Properties predicted by machine learning (not calculations)

compound	symmetry	case	functional	remark	result
P42/mnm GeO2(100) on F-43m AlSb(110)	-	-	ML-r2SCAN+rVV10 with HSE06 band edges	-	Ev(GeO2) - Ev(AlSb) -3.34 eV
HfFe3	Pm-3m	-	ML-r²SCAN	-	ΔEf 0.05 eV/atom
orthorhombic GdScO3(100)/cubic Li2S(110) interface	-	-	ML-r2SCAN+rVV10 with HSE06 band edges	4f levels left out	Ev(GdScO3) - Ev(Li2S) -1.14 eV
TlHgPF6	P-42m, #111	vacancy on the F sublattice	ML-r2SCAN with HSE06 band edges	further charges may be stable	(0/−1) CTL above the VBM 1.98 eV
Ti2Rh2AlSb	Cc, #9	-	ML-r²SCAN	-	ε_inf 20.9
YTa2N3	P63mc	-	ML-r²SCAN	-	bulk modulus B 281 GPa
NaB12(311) surface	Fm-3m, #225	-	ML-r²SCAN	-	WF 4.41 eV
palladium disulfide (PdS2)	P2_1/c, #14	neutral vacancy on the Pd sublattice, under palladium-rich conditions	ML-r2SCAN+rVV10	-	ΔEf 1.74 eV
Th3OsC3	P4/mmm, #123	-	ML-r²SCAN	-	bulk modulus B 152 GPa
SrMg3V2Fe2O12	C2/c, #15	-	ML-r²SCAN	-	total (electronic + ionic) dielectric constant 16.2
antimony (Sb)	R-3m, #166	dilute Tc impurity	ML-r2SCAN+rVV10	-	ΔH_sol (elemental solute reference) 1.76 eV
SbB15Se16	Cm, #8	-	ML-r²SCAN	-	ε_inf 7.87
OsSiAsP	Pnma, #62	Sb dopant on a P site, under the most favorable growth conditions for the defect	ML-r2SCAN with HSE06 band edges	further charges may be stable	formation energy with the Fermi level at midgap 0.65 eV
non-crystalline Ni63W18B19	-	-	ML-r²SCAN	a learned potential made the glass; the modulus is about 15% above a fully relaxed glass's	modulus of elasticity in tension 166 GPa
Bi2TeSe2	R3m	-	ML-r2SCANh	-	total (electronic + ionic) dielectric constant 59.9
InZn2	Cm, #8	-	ML-r²SCAN	-	ΔEf 0.04 eV/atom
Ca5Sb3 in contact with AlAs(110)	-	-	ML-r²SCAN	-	interface energy 0.06 J/m²
B5C3N	P6_3/mmc, #194	vacancy on the C sublattice, under the most favorable growth conditions for the defect	ML-r2SCAN with HSE06 band edges	further charges may be stable	formation energy with the Fermi level at midgap 3.50 eV
ScPd2Ga in contact with GaN(10-10)	-	-	ML-r2SCAN with HSE06 band edges	this method failed a lab check	barrier height ΦBn 0.78 eV
β-Al1.25Ga0.75O3/β-Al0.5Ga1.5O3 on β-Al0.5In0.25Ga1.25O3(−201)	-	-	an ML model of a dielectric-dependent hybrid + SOC	this method failed a lab check	Ec(β-Al0.5Ga1.5O3) - Ec(β-Al1.25Ga0.75O3) -0.68 eV
Mg2AuZn16(01-11) surface	R3m, #160	-	ML-r²SCAN	-	surface energy γ 0.94 J/m²
Ba6Sr2Sb3N	R-3m	-	ML-r²SCAN	-	ΔEf -0.94 eV/atom
FeTcO3	Cm, #8	-	ML-r2SCAN+U	without LO-TO splitting	highest optical phonon frequency at Γ 680 cm-1
BABF (BaAl(BO3)F2)	P-62c, #190	(10-10) slab, from the bulk band edges	ML-HSE06	-	E_vac − E_VBM 7.51 eV
ordered Sr0.5Ca0.5Ga2I4	P6_3/mmc, #194	-	ML-r²SCAN	-	predicted band-gap energy 2.62 eV
tetragonal CuGaSe2(110) deposited on monoclinic La2Si2O7(011)	-	-	ML-r2SCAN+rVV10	this method failed a lab check	work of separation 0.75 J/m²
RbPdPSe4(100) surface	I4/mcm, #140	-	ML-r2SCAN+rVV10	-	E_vac − E_VBM 5.48 eV
Al12HgAs11P3	P-6m2, #187	-	ML-GW (G0W0 from r2SCAN)	-	predicted band-gap energy 1.67 eV
LaRhGeSi2	I4mm	(100) surface	ML-r²SCAN	-	WF 3.94 eV
BaAs2O6	C2/c	C on As's site, in the growth that favours it most	ML-r2SCAN with HSE06 band edges	further charges may be stable	formation energy with the Fermi level at midgap 2.12 eV
SO3	P212121	-	ML-r2SCAN0	-	total (electronic + ionic) dielectric constant 4.32
Sr8Rh2N	C2/m, #12	-	ML-r2SCAN, quasi-harmonic to first order	-	r2SCAN-calculated average linear thermal expansivity at T = 300 K 16.6 ppm/K